Estimates from a network trained on simulations for real and hypothetical materials (not calculations).

At the ML-r²SCAN level, Zn5P8 (C2/m) shows a G of 44.5 GPa. According to ML-r2SCAN+rVV10, Y2BH9C14F4 (P4mm) has a predicted band-gap energy of 0.49 eV. According to ML-HSE06, CoIr2Te4 (C2/m) has a predicted band-gap energy of 0.00 eV. According to ML-r²SCAN, Y2HfZrAs4 (I4_1md) has a predicted band-gap energy of 0.00 eV.